Machine-learning estimates for real and hypothetical materials (not first-principles results):

According to ML-r²SCAN+rVV10 with HSE06 band edges, α-Pt$_2$Si(100) deposited on hexagonal SrTa$_4$O$_{11}$(11$\bar{2}$0) (remark: this method failed a lab check) has a Φ$_{Bn}$ of 1.59 eV.

According to ML-DFT (r2SCAN), a LaPd$_5$ contact on CdZnTe$_2$(001) has a specific interface energy γ$_i$ of -0.24 J m⁻².

According to ML-r²SCAN+rVV10, Cmcm YSi(010) on Im-3m K(111) (remark: this method failed a lab check) has a work of separation per unit area of 0.53 J m⁻².

According to ML-DFT (r2SCAN), InCd$_2$AgS$_4$ [Cm] has an ε$_∞$ of 6.22.

According to ML-r²SCAN+rVV10 with HSE06 band edges, the trigonal AgScSe$_2$(10$\bar{1}$2)/tetragonal AlInAs$_2$(112) [zincblende (110)] interface has a ΔE$_v$ (AgScSe$_2$ relative to AlInAs$_2$) of -0.14 eV.

According to ML-r²SCAN with HSE06 band edges, a Sr contact on ZnO(10$\bar{1}$0) (remark: this method failed a lab check) has a Φ$_{Bn}$ of -0.23 eV.

According to ML-r²SCAN with HSE06's shift, a-Zn–W–Si–O (26.3 at.% Zn, 6.8 at.% W, 6.8 at.% Si and 60.2 at.% O) (remark: a learned potential made the glass; this method failed a lab check) has a predicted Tauc-plot optical bandgap of 3.96 eV.

At the ML-HSE06 + SOC level, Si$_{0.15625}$Ge$_{0.84375}$/Si$_{0.875}$Sn$_{0.125}$, pseudomorphic on Ge(001) (remark: this method failed a lab check) shows a ΔE$_v$ (Si$_{0.15625}$Ge$_{0.84375}$ relative to Si$_{0.875}$Sn$_{0.125}$) of 0.30 eV.